# Values estimated by a neural network for materials that may not exist

ML-r²SCAN predicts that K$_3$Na$_2$O$_4$Y (P4/mmm, #123) has an electron band mass of 0.50 mₑ.

ML-r²SCAN gives BiIrTe (P2$_1$3, #198) an electron band mass of 0.61 mₑ.

ML-r2SCAN+rVV10 predicts that ClH$_3$N$_2$O$_5$S (P2$_1$/c, #14) has an electron band mass of 8.1 mₑ.

ML-r²SCAN predicts that Cd$_3$Cs$_3$F$_{12}$K$_2$Rb (Cmcm, #63) has an electron band mass of 0.55 mₑ.

ML-r2SCAN+rVV10 gives CaHfK$_2$Se$_4$ (P2/m, #10) an electron band mass of 0.53 mₑ.

ML-r2SCAN+U gives In$_2$MoO$_8$Sb (Cmmm, #65) an electron band mass of 2.16 mₑ.

ML-r²SCAN predicts that LiNa$_2$S$_4$Sb (P6$_3$cm, #185) has an electron band mass of 0.96 mₑ.

ML-r²SCAN predicts that GeK$_2$OS$_2$ (C2/m, #12) has an electron band mass of 0.45 mₑ.

ML-r2SCAN+rVV10 predicts that Ca$_5$Hf$_5$Sc$_6$Te$_{30}$Y$_4$ (C2/c, #15) has an electron band mass of 0.76 mₑ.

ML-r²SCAN predicts that ordered Ba$_{0.25}$Sr$_{0.75}$In$_2$S$_4$ (Pnma, #62) has an electron band mass of 0.28 mₑ.

ML-r²SCAN predicts that CuF$_6$Ga (P$\bar{1}$, #2) has an electron band mass of 11.5 mₑ.

ML-r²SCAN gives ordered Al$_{0.75}$Ga$_{0.25}$P$_4$Ru (Pmm2, #25) an electron band mass of 0.62 mₑ.

ML-r²SCAN predicts that UTa2OS6Cl6 (P-1) has an electron band mass of 23.8 mₑ.

ML-r2SCAN+rVV10 predicts that Cs2AcTmSe4 (P2/m) has an electron band mass of 0.52 mₑ.

ML-r²SCAN gives CoCsRhSe$_3$ (P2$_1$/m, #11) an electron band mass of 4.3 mₑ.

ML-r2SCAN+U predicts that Ba11V12O36 (P1) has an electron band mass of 9.0 mₑ.

ML-r2SCAN+rVV10 predicts that C$_9$H$_{10}$ClN$_3$O (P$\bar{1}$, #2) has an electron band mass of 5.9 mₑ.

ML-r2SCAN+U gives AcMo(BO3)2 (R-3) an electron band mass of 1.57 mₑ.

ML-r2SCAN+U predicts that CaCoTi2O6 (R3) has an electron band mass of 7.9 mₑ.

ML-r²SCAN predicts that Y2Te2O (Cmcm) has an electron band mass of 0.56 mₑ.

ML-r²SCAN predicts that Ac2NiO6 (P42/mnm) has an electron band mass of 2.45 mₑ.

ML-r²SCAN gives PdSc<sub>2</sub>Pr<sub>2</sub>BrO<sub>6</sub> (#12) an electron band mass of 3.1 mₑ.

ML-r²SCAN predicts that H$_6$K$_2$N$_3$Na (P4$_2$/m, #84) has an electron band mass of 0.48 mₑ.

ML-r²SCAN predicts that CaN$_2$Si (Pnma, #62) has an electron band mass of 0.94 mₑ.

ML-r²SCAN gives Na7O2(PO4) (P213) an electron band mass of 0.48 mₑ.

ML-r2SCAN+U gives La$_3$MoO$_7$ (Pmn2$_1$, #31) an electron band mass of 3.6 mₑ.

ML-r²SCAN gives CCa$_2$F$_2$N$_2$ (P$\bar{3}$m1, #164) an electron band mass of 0.68 mₑ.

ML-r2SCAN+rVV10 predicts that BiIMg$_2$ (P$\bar{1}$, #2) has an electron band mass of 0.214 mₑ.

ML-r²SCAN predicts that Cs2Rb4Cd2O5 (C2/m) has an electron band mass of 0.42 mₑ.

ML-r2SCAN+rVV10 gives Cs$_3$Sb$_2$Sm (Pccm, #49) an electron band mass of 0.87 mₑ.

ML-r2SCAN+rVV10 gives Li2GeTe2Se (Cmc21) an electron band mass of 0.64 mₑ.

ML-r2SCAN+rVV10 gives BrHfI (P2$_1$/m, #11) an electron band mass of 0.95 mₑ.